## Ca3Ni8Ag (R3m)
ML-DFT (r2SCAN) results
interband ε2 (0.75 eV): 58

## Eu2SrV2 (Pmma)
ML-DFT (r2SCAN) results
plasmonic quality −ε1/ε2 at 633 nm: 0.14

## Ba2Bi2O2Te3 (C2/m)
ML-r2SCAN and r2SCAN+rVV10 results
ionic permittivity: 28.7

## BiS3Sb (Pnma)
ML-r2SCAN+rVV10 shifted to the HSE06 gap results
predicted onset above band gap: 0.205 eV

## Au4Ca2GeZn3 (C2)
ML-DFT (r2SCAN) results
hydrostatic bulk modulus: 79 GPa

## Mn3Ta (Imm2)
ML-DFT (r2SCAN) results
highest plasma frequency: 2.99 eV

## Y9Mg5Ni4 (P4/mmm)
ML-DFT (r2SCAN) results
interband ε2 (1.5 eV): 17.8

## PO2F (Cc)
ML-DFT (r2SCAN) results
largest harvesting figure: 0.75 GPa

## Cr3In2Mg3Nb14Ni4O48 (P1)
ML-r2SCAN+U shifted to the HSE06 gap results
predicted onset above band gap: 0.067 eV

## Y2Yb (P63/mmc)
ML-DFT (r2SCAN) results
hydrostatic bulk modulus: 33 GPa

## Mn2InFeO6 (R3)
ML-r2SCAN+U results
mean field temperature: 457 K

## Ca3Ga7As2Rh7 (Imm2)
ML-DFT (r2SCAN) results
interband ε2 (2 eV): 18.0

## FO6TcTe (P21/c)
ML-r2SCAN+rVV10 results
elastic constant (C13): 20 GPa

## Ba4Cu4Zn (I4/mmm)
ML-DFT (r2SCAN) results
resistivity times mean free path: 23.5 ×10⁻¹⁶ Ω m²

## Bi2Ir3S2 (C2/m)
ML-DFT (r2SCAN) results
elastic constant (C13): 54 GPa

## Ga5Pt7Ti4V (Cm)
ML-DFT (r2SCAN) results
net moment: 0.001 μB/atom